# Learned estimates of DFT results (not first-principles results)

ML-r²SCAN predicts that orthorhombic Ca$_2$Mg$_9$Sn$_2$Sr$_3$Zn$_2$ (space group Amm2, no. 38) has a formation energy of -0.2 eV atom⁻¹. ML-HSE gives monoclinic ordered BaSn$_{1.5}$Si$_{0.5}$O$_5$ (space group P2$_1$, no. 4) a formation energy of -2.2 eV atom⁻¹. ML-r²SCAN gives CsLa2Cu8NiO18 (space group Pmma) a formation energy of -1.2 eV atom⁻¹. ML-r²SCAN gives Yb3In2Ni8Sn4 (space group F-43m) a formation energy of -0.4 eV atom⁻¹. ML-r2SCAN+rVV10 predicts that monoclinic ordered Nd$_2$Te$_{0.5}$Se$_{2.5}$ (space group P2$_1$/m, no. 11) has a formation energy of -2.1 eV atom⁻¹. ML-r²SCAN predicts that hexagonal Bi$_2$MoZr$_6$ (space group P-62m, no. 189) has a formation energy of -0.3 eV atom⁻¹. ML-r²SCAN predicts that tetragonal CCa$_2$Hf$_2$MnO$_4$ (space group P4/mmm, no. 123) has a formation energy of -2.5 eV atom⁻¹. ML-r2SCAN+rVV10 gives Nb8Te16Ir4Pd3Rh (space group P31m) a formation energy of -0.5 eV atom⁻¹.